Machine-learning estimates, not calculations

Within surrogate r²SCAN+rVV10, Pd7Se2(001) [P2_1/c]/LaZn(100) [Pm-3m] is found to have a work of separation W_sep of 3.69 J/m^2.

Within surrogate r²SCAN+rVV10, Au(001)/NiSi(111) (remark: this method has passed no lab check, and failed one on pairs that react) is found to have a work of separation W_sep of 2.55 J/m^2.

Cu(100) [Fm-3m]/ZnSe(111)A [F-43m] was studied in surrogate r²SCAN+rVV10 (remark: this method failed a lab check: work of separation), where its work of separation W_sep equals 1.19 J/m^2.

Within surrogate r²SCAN+rVV10, YB4(001) [P4/mbm]/Ba2ZrS4(001) [I4/mmm] (remark: this method failed a lab check: work of separation) is found to have a work of separation W_sep of 2.11 J/m^2.

Within surrogate r²SCAN+rVV10, P63/mcm Hf5Ge3(10-10) on Cmcm ZrSi2(010) is found to have a work of separation W_sep of 4.33 J/m^2.

Within surrogate r²SCAN+rVV10, Fd-3m YNi2(100) on Fm-3m Cs2PbCl6(100) (remark: this method failed a lab check: work of separation) is found to have a work of separation W_sep of 2.55 J/m^2.

YbIn(110) [Pm-3m]/HfO2(001) [P4_2/nmc] was studied in surrogate r²SCAN+rVV10 (remark: this method failed a lab check: work of separation), where its work of separation W_sep equals 1.51 J/m^2.

Within surrogate r²SCAN+rVV10, Lu(10-10) [P6_3/mmc]/TcP3(100) [Pnma] (remark: this method failed a lab check: work of separation) is found to have a work of separation W_sep of 3.43 J/m^2.

Within surrogate r²SCAN+rVV10, Nb3Sn(100) [Pm-3n]/Pd(110) [Fm-3m] is found to have a work of separation W_sep of 5.01 J/m^2.

VB(111) [Cmcm]/ThTe(100) [Pm-3m] was studied in surrogate r²SCAN+rVV10, where its work of separation W_sep equals 3.67 J/m^2.

Fm-3m BaS(100) on P4/nmm PrOCl(001) was studied in surrogate r²SCAN+rVV10, where its work of separation W_sep equals 0.26 J/m^2.

Within surrogate r²SCAN+rVV10, P6/mmm HfB2(0001) on Fm-3m PbTe(111) (remark: this method failed a lab check: work of separation) is found to have a work of separation W_sep of 2.57 J/m^2.

FeP2(001) [Pnnm]/RbYS2(10-14) [R-3m] was studied in surrogate r²SCAN+rVV10, where its work of separation W_sep equals 0.74 J/m^2.

I-4 Zr3Te(110) on P-43m Cu3NbS4(110) was studied in surrogate r²SCAN+rVV10 (remark: this method failed a lab check: work of separation), where its work of separation W_sep equals 2.89 J/m^2.

Pm-3m Ni3Ge(100) on I4/mmm Gd2BiO2(101) was studied in surrogate r²SCAN+rVV10, where its work of separation W_sep equals 2.21 J/m^2.

Within surrogate r²SCAN+rVV10, CuAl2(101) [I4/mcm]/RhSi(100) [P2_13] is found to have a work of separation W_sep of 2.77 J/m^2.